These calculated values have been blurred a little, so none is exact.

The valence-band edge of In0.5625Ga0.4375As0.1875P0.75Sb0.0625 above that of In0.3125Al0.3125Ga0.375As obtained with approximate HSE06+SOC for In0.5625Ga0.4375As0.1875P0.75Sb0.0625/In0.3125Al0.3125Ga0.375As on GaAs(110) is 0.09 eV.
The value we adopt for the approximate r²SCAN+rVV10 with HSE06 band edges conduction-band edge of Ca(OH)2 above that of WTeSe of monolayer Ca(OH)2 stacked on monolayer WTeSe is about 2.88 eV.
The Eb (neutral defects, isolated defects minus complex) obtained with approximate hybrid DFT (HSE06) for copper on the gallium site complexed with gallium on the arsenic site in zinc-blende GaAs (F-43m, No. 216) (remark: Cu_Ga–Ga_As can rearrange into a lower defect) is 1.58 eV.
Modelling an orthorhombic BaSiO3(001)/cubic CsPbCl3(100) stack with approximate r²SCAN+rVV10 with HSE06 band edges, one finds that the conduction-band edge of BaSiO3 above that of CsPbCl3 is 2.4 eV.
We report the approximate r²SCAN (Ansatz, on a learned potential's structure, coarse mesh) GB segregation energy E_seg per defect for the Rh Σ5(210) GB with S_i (site 1) + C_i (site 2) as -1.33 eV.
